Crystal, Space group, System, Method, Remark, Result
monoclinic RhIn4ZnMg5Eu, "P2/m, monoclinic", -, ML-DFT-r2SCAN, -, bulk modulus 55 GPa
amorphous Ta44Si39Y17 oxide, -, -, an ML model of a learned potential, -, density 5.03 g/cm³
(110) tetragonal Zn2CaMgTe4 surface, "I-4, tetragonal", -, ML-r2SCAN+rVV10, -, surface energy 0.41 J/m²
monoclinic CaP2O6, "C2/c, monoclinic", -, ML-DFT-r2SCAN, -, mean linear thermal expansion at 300 K 9.3 ppm/K
monoclinic MnInO4B, "Cc, monoclinic", -, ML-r2SCAN+U, -, electron effective mass 0.42 electron masses
In2Si2O7, C2/m, "Al on Si's site, in the growth that favours it most", ML-r2SCAN with HSE06 band edges, further charges may be stable, formation energy with Fermi level in mid gap 1.21 eV
trigonal PuAgKCl6, "P-31c, trigonal", -, ML-r2SCAN+U+rVV10, -, hole mass 11.9 m_e
a-SiO2/a-HfO2 heterostructure with a ternary oxide interlayer of 50 cation% B and 50 cation% Ti, -, -, ML-DFT-r2SCAN, a learned potential made the glass; this method failed a lab check; the HfO2 is largely crystalline, threshold shift -0.112 V
I-42d CuInSe2(101)/I4/mmm Sr2TiO4(001) junction, -, -, ML-r2SCAN+rVV10 with HSE06 band edges, -, valence offset (film less substrate) 1.28 eV
amorphous Ag46Te54, -, -, ML-r2SCAN+rVV10, a learned potential made the glass, Young's modulus 34.5 GPa
Si0.97Ta0.03O1.05N0.643 glass, -, -, ML-DFT-r2SCAN, a learned potential made the glass, static dielectric constant 5.82
(22-1) triclinic Zr2GeO2 surface, "P-1, triclinic", -, ML-DFT-r2SCAN, -, surface energy 1.05 J/m²
hexagonal Fe2Pd5Sm, "P6_3/m, hexagonal", -, ML-DFT-r2SCAN, -, plasma energy in r2SCAN 3.07 eV
"junction between β-(In0.125Ga0.875)2O3 and β-Al1.25In0.25Ga0.5O3, (−201) orientation, at the in-plane lattice constant of β-Ga2O3", -, -, an ML model of a dielectric-dependent hybrid + SOC, this method failed a lab check, electron barrier from the first layer into the second 0.80 eV
interface between a-BPO4 and 4H-SiC, -, -, ML-r2SCAN with hybrid band edges, a learned potential made the glass; this method failed a lab check, electron barrier 4.55 eV
orthorhombic AgO2, "Pnnm, orthorhombic", -, ML-DFT-r2SCAN, without LO-TO splitting, highest zone-center phonon 865 cm⁻¹
"junction between GaPSb (50% Sb) and InAlP (37.5% In), (001) orientation, at the in-plane lattice constant of Al0.875Ga0.125P", -, -, ML-HSE06 + SOC, this method failed a lab check, electron barrier from the first layer into the second -0.15 eV
tetragonal Ti18Si15Sn5Pt6, "I4/mmm, tetragonal", -, ML-DFT-r2SCAN, -, mean linear thermal expansion at 300 K 9.4 ppm/K
monoclinic CdAg2GeTe2Se2, "C2, monoclinic", antimony replacing germanium, ML-r2SCAN+rVV10 with HSE06 band edges, further charges may be stable, transition level above valence band (0/-1) 0.77 eV
Cs3KTi8O24, Fd-3m, -, ML-DFT-HSE06, -, predicted band gap 3.41 eV
"junction between In0.625Ga0.375As0.125P0.875 and AlAsSb (43.75% Sb), (110) orientation, at the in-plane lattice constant of MgS0.8125Te0.1875", -, -, ML-HSE06 + SOC, this method failed a lab check, hole barrier from the first layer into the second -0.40 eV
orthorhombic GaHf3C, "Cmcm, orthorhombic", -, ML-DFT-r2SCAN, without LO-TO splitting, highest zone-center phonon 569 cm⁻¹
"junction between Al0.0625Ga0.9375As0.9375Sb0.0625 and InGaAs (75% In), (001) orientation, at the in-plane lattice constant of Si0.75Ge0.25", -, -, ML-HSE06 + SOC, this method failed a lab check, hole barrier from the first layer into the second -0.17 eV
monoclinic SeP5, "Cm, monoclinic", "phosphorus vacancy, under the most favorable growth conditions for the defect", ML-r2SCAN+rVV10 with HSE06 band edges, further charges may be stable, formation energy with Fermi level in mid gap 1.28 eV